Output of a DFT surrogate for real and hypothetical materials (not calculations).

| Crystal | Method | Remark | Ideal work of separation (W_sep) [J/m²] |
|---|---|---|---|
| Fm-3m Al(111) on R-3c LaCuO3(01-12) | ML-r²SCAN+rVV10 | this method failed a lab check | 5.99 |
| TbTe(100) (Fm-3m)/HgCdTe2(100) (P-4m2) [zincblende (110)] | ML-r²SCAN+rVV10 | this method failed a lab check | 0.84 |
| P-4m2 CdZnTe2(112) [zincblende (110)] on Pm-3m FeNi3(100), fit 3 | ML-r²SCAN+rVV10 | this method failed a lab check | 2.10 |
| Fm-3m TaC(100) on I4/mcm BaTe2(112), fit 2 | ML-r²SCAN+rVV10 | this method failed a lab check | 0.89 |
| Pr(0001) (P63/mmc)/ZnS(110) (F-43m), lattice match 2 | ML-r²SCAN+rVV10 | this method failed a lab check | 1.98 |
| I4/mmm HfH2(112) on Cmcm YGe(010) | ML-r²SCAN+rVV10 | this method failed a lab check | 2.04 |
| RbLuSe2(10-11) (R-3m)/SiC(110) (F-43m) | ML-r²SCAN+rVV10 | this method failed a lab check | 0.77 |
| Fm-3m ZrN(100) on Pm-3m YMg(110) | ML-r²SCAN+rVV10 | this method failed a lab check | 1.90 |
| CrO2(110) (P42/mnm)/TiGa3(001) (I4/mmm) | ML-r²SCAN+rVV10 | this method failed a lab check | 3.42 |
| Y6WO12(01-12) (R-3)/TiGe2(111) (Fddd) | ML-r²SCAN+rVV10 | this method failed a lab check | 1.25 |
| NbPd3(001) (I4/mmm)/GaAs(100) (F-43m) | ML-r²SCAN+rVV10 | this method failed a lab check | 3.16 |
| Pd3B(001) (Pnma)/ThN(100) (Fm-3m) | ML-r²SCAN+rVV10 | this method failed a lab check | 3.01 |